All values below are estimates from a machine-learned model of what the named method would give, not calculations or measurements. Some random noise has been added.

Q: What is the ML-predicted r²SCAN+rVV10 work of adhesion (energy per area to part the interface into relaxed surfaces, leaving the impurity where the energy is lower) for a film of NiAl(110) on CoSi2(111) with an amount of phosphorus equivalent to 0.25 ML at the interface (remark: this method has passed no lab check, and failed one on pairs that react)? A: 1.9 J/m^2.
Property: relaxed interfacial work of separation; system: Al(001) on TaSi2(11-21) with carbon at a coverage of 0.20 ML where the two meet (remark: not checked against measurements); ML-predicted r²SCAN value: 1.96 J/m^2.
The ML-predicted r²SCAN data give the relaxed separation energy per unit area for W(110) on LaOBr(001) with fluorine at a dose of 2.3e14 cm^-2 where the two meet (remark: not checked against measurements) as about 0.3 J/m^2.
For the relaxed work of separation (cost per unit area of detaching the film, with the impurity on the more favourable face) of the Cu(111)/baddeleyite-structured HfO2(-111) interface with 1.0e15 atoms/cm² of magnesium (remark: not checked against measurements), ML-predicted r²SCAN yields 1.2 J/m^2.
Within ML-predicted r²SCAN+rVV10, the work of separation for the Cr(110)/Sn-terminated Zr2SnC(0001) interface after the addition of boron at 11.2 atoms per nm² (remark: this method has passed no lab check, and failed one on pairs that react) comes to 1.93 J/m^2.
ML-predicted r²SCAN | RuAl(110) on W2C(101) with hydrogen at an areal density of 3.5 nm^-2 trapped beneath the film (remark: not checked against measurements) | relaxed separation energy per unit area | 3.25 J/m^2
Evaluating the relaxed separation work for Ni(111) on AlN(10-10) with 1/2 ML of phosphorus where the two meet (remark: this method failed its lab check) with ML-predicted r²SCAN+rVV10 gives 1.1 J/m^2.
[ML-predicted r²SCAN] The work of separation for an overlayer of NiAl(110) on ZrC(001) with oxygen at 0.42 monolayer coverage at the buried interface (remark: not checked against measurements) is 0.31 J/m^2.
With ML-predicted r²SCAN+rVV10, the work of separation (relaxed, with the impurity staying on whichever surface gives the lower energy) for the Rh(001)/SnO2(110) interface with 4.7 chlorine atoms per square nanometre (remark: this method failed a lab check: a work of adhesion's change between two substrates) is about 0.7 J/m^2.
Next is the Pb(001)/Sn-terminated Zr2SnC(0001) junction incorporating an amount of fluorine equivalent to 2/3 ML (remark: not checked against measurements), where ML-predicted r²SCAN puts the work of adhesion (energy per area to part the interface into relaxed surfaces, leaving the impurity where the energy is lower) at about 0.69 J/m^2.
The ML-predicted r²SCAN+rVV10 data give the work of separation for Al(111) on tetragonal zirconia-structured HfO2(101) with 1.1e15 atoms/cm² of hydrogen between them (remark: this method failed a lab check: a work of adhesion's change between two substrates) as about 1.10 J/m^2.
For the Rh(111)/PtSi(011) interface with an amount of boron equivalent to 0.12 ML (remark: not checked against measurements), the impurity-modified work of separation expected from ML-predicted r²SCAN is 3.12 J/m^2.
Turning to the Bi(0001)/C49-structured TiSi2(010) boundary decorated with oxygen at 9.7 atoms per nm² (remark: not checked against measurements), the ML-predicted r²SCAN work of separation after relaxation amounts to 0.28 J/m^2.
Our ML-predicted r²SCAN estimate of the work of separation for NiAl(110) deposited over phosphorus at 1.5 atoms per nm² on Hf-terminated SrHfO3(101) (remark: not checked against measurements) is 0.6 J/m^2.
Density functional theory with ML-predicted r²SCAN+rVV10 puts the relaxed work of separation (impurity left on the energetically preferred surface) for Au(111) on Ta-terminated Ta2N(0001) with a sheet density of 8.3e14 hydrogen atoms per cm² where the two meet (remark: this method has passed no lab check, and failed one on pairs that react) at 2.7 J/m^2.
The entry for the Ni(111)/BaF2(111) stack with 12.2 atoms/nm² of carbon between the layers (remark: not checked against measurements) records the ML-predicted r²SCAN relaxed adhesion energy (work per area to split the interface, minimized over which surface keeps the impurity) as about 0.16 J/m^2.
Our ML-predicted r²SCAN estimate of the relaxed work of separation (impurity left on the energetically preferred surface) for a layer of Mo(110) on a substrate of tetragonal zirconia-structured ZrO2(101) with hydrogen at an areal density of 13.2 nm^-2 sandwiched between them (remark: not checked against measurements) is about 0.0 J/m^2.
[ML-predicted r²SCAN+rVV10] The relaxed separation energy per unit area for an interface holding chromium at a coverage of 1/4 ML between W(110) and Hf-terminated HfB2(0001) (remark: this method has passed no lab check, and failed one on pairs that react) is about 4.1 J/m^2.
